Learned estimates of DFT results for real and hypothetical materials.

Crystal  Space group  System  Method  Valence band maximum below the vacuum level [eV]
Bi4P2S3  P-3m1  (0001) slab, from the bulk band edges  ML-HSE06  6.31
Sr2GaN2Cl  P-1  (001) slab, from the bulk band edges  ML-HSE06  4.00
CaSiAsP  R3c  (11-20) slab, from the bulk band edges  ML-HSE06  4.15
RbNaWS4  P21/m  (120) slab, from the bulk band edges  ML-r2SCAN  5.63